Neural-network predictions for real and hypothetical materials (not calculations).

| compound | symmetry | case | method | result |
|---|---|---|---|---|
| monoclinic O<sub>8</sub>Sc<sub>4</sub>Si | #12 | (0 0 1) surface | ML-r2SCAN | tensile surface stress averaged over directions 2.32 N/m |
| orthorhombic PSiSr | #74 | - | ML-r2SCAN | width of hyperbolic range 0.233 eV |